Machine-learning estimates, not calculations

| crystal | case | method | binding energy of the complex for Cd_Si^+ + S_O^+ -> (Cd_Si–S_O)^2+ (positive means attraction) [eV] |
|---|---|---|---|
| low quartz (SiO2) | cadmium substituting for silicon neighboring sulfur substituting for oxygen | ML-predicted HSE06 hybrid DFT | 5.82 |